ML estimates for known or invented materials (not simulated directly):

| Compound | Space group | Method | Bulk over shear modulus |
|---|---|---|---|
| C26H28MgP4O8 | P-1 | ML-r2SCAN+rVV10 | 2.28 |
| Ge3Pt4Bi4 | I-42m | ML-DFT (r2SCAN) | 3.69 |
| Y2Te3 | P21/m | ML-r2SCAN+rVV10 | 1.86 |
| Ti27UCa2N29 | R-3m | ML-DFT (r2SCAN) | 1.44 |
| CuBa | R-3m | ML-r2SCAN+rVV10 | 2.49 |
| ThAs | Fm-3m | ML-DFT (r2SCAN) | 2.05 |
| HfZr3Rh2 | Fmm2 | ML-DFT (r2SCAN) | 4.66 |
| Au2PdFe6Al8Mg2Y3 | R-3m | ML-DFT (r2SCAN) | 1.68 |
| InAg2FeBa | P4/mmm | ML-DFT (r2SCAN) | 2.57 |
| Sn2CdK2S6 | Cc | ML-DFT (r2SCAN) | 2.01 |
| Ga2ZnPtBa | P-6m2 | ML-DFT (r2SCAN) | 3.04 |
| Cr3MnCa2S6Cl3 | C2/m | ML-DFT (r2SCAN) | 2.04 |
| Cu4OI2 | P-1 | ML-r2SCAN+rVV10 | 2.47 |
| La3AuIn2 | P-3m1 | ML-DFT (r2SCAN) | 3.72 |
| CuPdLa2 | P21/m | ML-DFT (r2SCAN) | 5.11 |
| GaFe4Ti3 | P4/mmm | ML-DFT (r2SCAN) | 1.70 |
| SnPt2Np2 | P4/mbm | ML-DFT (r2SCAN) | 2.81 |
| In2CoFeY6 | I4mm | ML-DFT (r2SCAN) | 1.88 |
| AgW2Mg | P4/mmm | ML-DFT (r2SCAN) | 2.00 |
| Sc3Ga | P63/mmc | ML-DFT (r2SCAN) | 1.62 |
| Al9Cd2Si4O24 | C2/m | ML-r2SCAN+U | 2.01 |
| Mo2ZnLi2O8 | P-1 | ML-r2SCAN+U | 2.11 |
| AlPdMnV | F-43m | ML-DFT (r2SCAN) | 1.98 |
| Mg3Sn2Sb14Rh13 | Pmmn | ML-DFT (r2SCAN) | 2.28 |